Q: What does ML-r2SCAN with HSE06 band edges give for Pt7Cu in contact with GaAs(001) (remark: this method failed a lab check)?
A: The electron barrier is 0.70 eV.

Task: estimate the ML-r2SCAN with HSE06 band edges result for WB2 in contact with CdSe(10-10) (remark: this method failed a lab check).
Answer: electron barrier -0.22 eV

Q: What does ML-r2SCAN with HSE06 band edges give for Zr3Au in contact with α-Ga2O3(0001) (remark: this method failed a lab check)?
A: The electron barrier is -0.04 eV.

Q: What does ML-r2SCAN with HSE06 band edges give for PdGa in contact with CdS(0001) (remark: this method failed a lab check)?
A: The electron barrier is 0.41 eV.

Task: estimate the ML-r2SCAN with HSE06 band edges result for HfIr3 on β-Ga2O3(100) (remark: this method failed a lab check).
Answer: electron barrier 0.40 eV

Q: What does ML-r2SCAN with HSE06 band edges give for Ta3Au in contact with GaN(0001) (remark: this method failed a lab check)?
A: The electron barrier is 0.41 eV.

Q: What does ML-r2SCAN with HSE06 band edges give for AuSn on Si(001), with segregated Bi (remark: this method failed a lab check)?
A: The electron barrier is 0.50 eV.

Q: What does ML-r2SCAN with HSE06 band edges give for FeB4 in contact with 4H-SiC(000-1) (remark: this method failed a lab check)?
A: The electron barrier is 1.06 eV.

Task: estimate the ML-r2SCAN with HSE06 band edges result for VIr in contact with GaN(0001) (remark: this method failed a lab check).
Answer: electron barrier 1.20 eV

Task: estimate the ML-r2SCAN with HSE06 band edges result for Pd3Pb in contact with O-terminated diamond(001) (remark: this method failed a lab check).
Answer: electron barrier 2.51 eV

Q: What does ML-r2SCAN with HSE06 band edges give for CuZn in contact with AlSb(001) (remark: this method failed a lab check)?
A: The electron barrier is 0.98 eV.

Q: What does ML-r2SCAN with HSE06 band edges give for PdCu3 on H-terminated diamond(110) (remark: this method failed a lab check)?
A: The electron barrier is 4.90 eV.

Q: What does ML-r2SCAN with HSE06 band edges give for Pd2As in contact with AlGaN2(0001) (remark: this method failed a lab check)?
A: The electron barrier is 1.77 eV.

Task: estimate the ML-r2SCAN with HSE06 band edges result for Zr2Ag in contact with diamond(001) (remark: this method failed a lab check).
Answer: electron barrier 4.00 eV

Q: What does ML-r2SCAN with HSE06 band edges give for ScNi on 4H-SiC(000-1) (remark: this method failed a lab check)?
A: The electron barrier is 1.35 eV.

Task: estimate the ML-r2SCAN with HSE06 band edges result for Au3In on H-terminated diamond(111) (remark: this method failed a lab check).
Answer: electron barrier 4.84 eV

Task: estimate the ML-r2SCAN with HSE06 band edges result for YNi3 in contact with 3C-SiC(001) (remark: this method failed a lab check).
Answer: electron barrier 0.53 eV

Task: estimate the ML-r2SCAN with HSE06 band edges result for YRh2 in contact with GaN(0001) (remark: this method failed a lab check).
Answer: electron barrier 1.25 eV

Task: estimate the ML-r2SCAN with HSE06 band edges result for VCoSi in contact with Ga2AsSb(001) (remark: this method failed a lab check).
Answer: electron barrier 0.17 eV

Task: estimate the ML-r2SCAN with HSE06 band edges result for W5Si3 on CdTe(110) (remark: this method failed a lab check).
Answer: electron barrier 0.09 eV

Task: estimate the ML-r2SCAN with HSE06 band edges result for ZrPt3 in contact with BeTe(001) (remark: this method failed a lab check).
Answer: electron barrier 1.95 eV

Task: estimate the ML-r2SCAN with HSE06 band edges result for CaAu5 in contact with β-Ga2O3(100) (remark: this method failed a lab check).
Answer: electron barrier 0.33 eV

Task: estimate the ML-r2SCAN with HSE06 band edges result for NbO in contact with GaP(001) (remark: this method failed a lab check).
Answer: electron barrier 1.23 eV

Task: estimate the ML-r2SCAN with HSE06 band edges result for YGa6 in contact with Si(110) (remark: this method failed a lab check).
Answer: electron barrier 0.51 eV

Q: What does ML-r2SCAN with HSE06 band edges give for Mo2B in contact with 3C-SiC(110) (remark: this method failed a lab check)?
A: The electron barrier is 0.52 eV.

Task: estimate the ML-r2SCAN with HSE06 band edges result for ScRh3 in contact with AlGaN2(000-1) (remark: this method failed a lab check).
Answer: electron barrier 0.96 eV

Q: What does ML-r2SCAN with HSE06 band edges give for YB12 in contact with SiGe(110) (remark: this method failed a lab check)?
A: The electron barrier is 0.64 eV.

Q: What does ML-r2SCAN with HSE06 band edges give for LaSi in contact with ZnO(10-10) (remark: this method failed a lab check)?
A: The electron barrier is -0.35 eV.

Q: What does ML-r2SCAN with HSE06 band edges give for Zr2Pd in contact with ZnTe(110) (remark: this method failed a lab check)?
A: The electron barrier is 0.85 eV.

Q: What does ML-r2SCAN with HSE06 band edges give for Pd3B in contact with ZnTe(001) (remark: this method failed a lab check)?
A: The electron barrier is 1.26 eV.

Q: What does ML-r2SCAN with HSE06 band edges give for ScB12 on GaSb(001) (remark: this method failed a lab check)?
A: The electron barrier is 0.31 eV.

Q: What does ML-r2SCAN with HSE06 band edges give for Pt3Sn in contact with InAs(110) (remark: this method failed a lab check)?
A: The electron barrier is -0.37 eV.